Learned estimates of DFT results for known or invented materials (not simulated directly).

ordered Mg3Al0.5Ga0.5Bi2 (Cm, no. 8) / ML-r2SCAN meta-GGA / interband contribution to ε2 at 0.5 eV 13.0
Mg3Sr2La2 (R-3m, no. 166) / ML-r2SCAN meta-GGA / interband contribution to ε2 at 0.5 eV 67
Rh2Sn4ZrSr (Imm2, no. 44) / ML-r2SCAN meta-GGA / interband contribution to ε2 at 0.5 eV 49
Au8W (Pcc2, no. 27) / ML-r2SCAN meta-GGA / interband contribution to ε2 at 0.5 eV 101
NaCa7Sc9Co3Sn6 (Amm2) / ML-r2SCAN meta-GGA / interband contribution to ε2 at 0.5 eV 24.2
SnTmGe (Cmcm, no. 63) / ML-r2SCAN meta-GGA / interband contribution to ε2 at 0.5 eV 52
Al4Ag4Cu (Ccc2, no. 37) / ML-r2SCAN meta-GGA / interband contribution to ε2 at 0.5 eV 79
LaGeSi (Imma, no. 74) / ML-r2SCAN meta-GGA / interband contribution to ε2 at 0.5 eV 62
Hf2TiIn2 (C2/m) / ML-r2SCAN meta-GGA / interband contribution to ε2 at 0.5 eV 57
Sc3Sb3C (Fd-3m, no. 227) / ML-r2SCAN meta-GGA / interband contribution to ε2 at 0.5 eV 44.8
AuPd8Sr3 (R3m, no. 160) / ML-r2SCAN meta-GGA / interband contribution to ε2 at 0.5 eV 55
AuIrRh2 (P4/mmm, no. 123) / ML-r2SCAN meta-GGA / interband contribution to ε2 at 0.5 eV 188
Sn4Au2Y3 (C2/m, no. 12) / ML-r2SCAN meta-GGA / interband contribution to ε2 at 0.5 eV 47
In9Co2La (P6/mmm, no. 191) / ML-r2SCAN meta-GGA / interband contribution to ε2 at 0.5 eV 41.1
Pd2CuCa5 (Pbam, no. 55) / ML-r2SCAN meta-GGA / interband contribution to ε2 at 0.5 eV 67
Ta2P3Se8 (Pbam) / ML-r2SCAN+rVV10 / interband contribution to ε2 at 0.5 eV 9.1